Estimates, from a fitted model

For each compound: ML-estimated band-gap energy [eV]; ML-estimated static dielectric constant; ML-estimated bulk modulus [GPa]; ML-estimated total thermal conductivity [W/mK]; ML-estimated volume per atom V₀ [Å³ per atom]
Br4GaPd = 2.54, 5.7, 13.5, 1.11, 30.0
tetragonal F8HfLi2Sr [I-4] = 9.69, 7.6, 61, 2.22, 12.24
Tm1.8Er0.2S3 = 2.53, 15.3, 78, 1.86, 23.0
Ne0.9Ru0.1 [Fm-3m] = 10.79, 2.93, 2.86, 2.95, 18.10
MgSb2Si = 1.36, 12.4, 51, 10.3, 29.2
Pr2.25Nd0.75TaO7 = 4.09, 26.6, 142, 1.06, 14.36
Zn0.31Ni0.69O = 3.50, 12.3, 186, 9.4, 9.44
Al0.4In0.6N = 2.38, 10.7, 159, 20.4, 13.14
Na1.92K0.08CdSi = 0.69, 18.9, 28.9, 1.29, 25.6
AgAs2CuSe4 = 1.21, 40.0, 50, 0.77, 21.9
CsFeZr0.3Ti0.7O4 = 2.29, 15.5, 72, 2.09, 16.24
Ag2CaS6W2 = 1.38, 15.0, 60, 1.02, 19.87
Cs2Nb0.95Ta0.05CuSe4 = 2.17, 7.7, 18.3, 0.78, 33.4
AgInSe4Zn2 = 1.42, 9.8, 53, 1.80, 24.9
hexagonal Al0.95Mn0.05N [P6_3mc] = 5.09, 9.6, 206, 41.4, 10.55
Al7As4N3 = 1.66, 12.4, 112, 10.5, 16.27
Ge2K6Se7 = 2.44, 7.6, 17.4, 0.92, 32.1
Yb0.3B0.7S = 1.50, 9.3, 54, 6.5, 16.90
C2CrN2 = 2.50, 6.4, 45.2, 7.2, 14.58
CrLiO6Se2 = 3.12, 8.8, 44.3, 2.18, 12.85
In1.87Fe0.13O3 = 3.10, 13.2, 179, 6.8, 12.73
Ge0.2Si0.8O2 = 7.33, 5.1, 45.6, 4.09, 12.75
CeInOSe2 = 1.16, 22.0, 68, 1.13, 22.1
orthorhombic AgBaNdS3 [Cmcm] = 2.51, 14.5, 54, 1.06, 25.0